Estimates for ideal, clean interfaces

ML-r2SCAN+rVV10 gives cubic ScPt3 (100) covered by Pu2C3-type Y2C3 (100) a work of separation of 3.24 J/m².

ML-r2SCAN+rVV10 gives orthorhombic MoO3 (100) covered by cubic LaRu2 (100) (remark: this method failed a lab check: work of separation) a work of separation of 3.37 J/m².

ML-r2SCAN+rVV10 gives tetragonal AlInP2 (100) [zincblende (110)] covered by cubic SrPd2 (110) (remark: this method failed a lab check: work of separation) a work of separation of 1.94 J/m².

ML-r2SCAN+rVV10 gives λ-NdBO3 (011) covered by rhombohedral NaBiO3 (0001) a work of separation of 1.28 J/m².

ML-r2SCAN+rVV10 predicts that P21/c Pd7Se2(001) on P-4m2 Ga2AsP(100) [zincblende (110)] (remark: this method failed a lab check: work of separation) has a work of separation of 1.73 J/m².

ML-r2SCAN+rVV10 gives I4/mcm Ta2Si(101) on P4mm PbTiO3(100) (remark: this method failed a lab check: work of separation) a work of separation of 2.38 J/m².

ML-r2SCAN+rVV10 gives Pm-3m TiTc(100) on P63/mmc CrSb(0001) a work of separation of 4.35 J/m².

ML-r2SCAN+rVV10 predicts that anti-ThCr2Si2-type La2BiO2 (101) covered by cubic LuS (100) has a work of separation of 1.49 J/m².

ML-r2SCAN+rVV10 gives cubic NiAl (111) covered by hexagonal Hf (0001) a work of separation of 4.29 J/m².

ML-r2SCAN+rVV10 gives orthorhombic HfSi (001) covered by orthorhombic Pt3Ge2 (100) a work of separation of 3.76 J/m².

ML-r2SCAN+rVV10 gives monoclinic Pt6Si5 (001) covered by face-centered cubic Au (110) a work of separation of 2.48 J/m².

ML-r2SCAN+rVV10 predicts that Im-3m Na(110) on P6/mmm YbSi2(11-20) has a work of separation of 0.93 J/m².